formula  method  remark  φ_Bn [eV]
hexagonal Pt2Ge(10-11)/monoclinic La2Si2O7(011) stack  ML-r²SCAN+rVV10 with HSE06 band edges  this method failed a lab check  4.26
C2/m CuAl(001) on F-43m GaP(110)  ML-r²SCAN+rVV10 with HSE06 band edges  this method failed a lab check  1.30
Fm-3m Al(111) on I4/mmm Ba2ZrO4(001)  ML-r²SCAN+rVV10 with HSE06 band edges  this method failed a lab check  0.55
C15 NdMg2(100)/cubic GaAs(110) stack  ML-r²SCAN+rVV10 with HSE06 band edges  this method failed a lab check; 4f levels left out  0.68
Fm-3m ThSe(100) on I-4 ZnGa2Se4(100)  ML-r²SCAN+rVV10 with HSE06 band edges  this method failed a lab check  0.74
bcc Nb(100)/cubic Y3Al5O12(100) stack  ML-r²SCAN+rVV10 with HSE06 band edges  this method failed a lab check  1.34
rhombohedral As(0001)/triclinic HfZrO4(101) [baddeleyite (-101)] stack, lattice match 3  ML-r²SCAN+rVV10 with HSE06 band edges  this method failed a lab check  2.03
cubic YB12(110)/hexagonal GaN(0001)A stack, lattice match 2  ML-r²SCAN+rVV10 with HSE06 band edges  this method failed a lab check  1.11
δ-NbN(100)/tetragonal CaHCl(001) stack  ML-r²SCAN+rVV10 with HSE06 band edges  this method failed a lab check  0.67
P6/mmm TaB2(10-12) on C2/m Ga2O3(100)  ML-r²SCAN+rVV10 with HSE06 band edges  this method failed a lab check  0.11
P6/mmm YSi2(10-10) on C2/m AlWO4(20-1)  ML-r²SCAN+rVV10 with HSE06 band edges  this method failed a lab check  0.33
hexagonal ZrNi3(0001)/GdYO3(100) [Pnma] stack  ML-r²SCAN+rVV10 with HSE06 band edges  this method failed a lab check; 4f levels left out  2.55
P63/mmc Co(0001) on R3c LiTaO3(11-20)  ML-r²SCAN+rVV10 with HSE06 band edges  this method failed a lab check  1.29
fcc Pt(100)/M-LiTa3O8(010) stack  ML-r²SCAN+rVV10 with HSE06 band edges  this method failed a lab check  1.45
cubic Ca(111)/trigonal InSiTe3(0001) stack  ML-r²SCAN+rVV10 with HSE06 band edges  this method failed a lab check  0.01
hexagonal La(0001)/tetragonal SnO2(100) stack  ML-r²SCAN+rVV10 with HSE06 band edges  this method failed a lab check  -0.74
P4/mmm TiAlN2(001) [rock salt (100)] on Pnnm In4Se3(010)  ML-r²SCAN+rVV10 with HSE06 band edges  this method failed a lab check  -0.14
orthorhombic ScGe2(010)/cubic SrO(100) stack  ML-r²SCAN+rVV10 with HSE06 band edges  this method failed a lab check  1.26
cubic TiN(100)/hexagonal Sr3GaN3(0001) stack  ML-r²SCAN+rVV10 with HSE06 band edges  this method failed a lab check  -0.59
cubic LaRu2(100)/tetragonal Ag2BaGeS4(100) stack  ML-r²SCAN+rVV10 with HSE06 band edges  this method failed a lab check  0.76
fcc Cu(110)/cubic MnO(100) stack  ML-r²SCAN+rVV10 with HSE06 band edges  this method failed a lab check  1.21
cubic ScAl3(110)/cubic KZnF3(100) stack  ML-r²SCAN+rVV10 with HSE06 band edges  this method failed a lab check  1.52
δ-NbN(100)/cubic Ag3PO4(100) stack  ML-r²SCAN+rVV10 with HSE06 band edges  this method failed a lab check  0.31
Fm-3m Fe3Si(110) on P63mc AlN(10-10), fit 2  ML-r²SCAN+rVV10 with HSE06 band edges  this method failed a lab check  2.85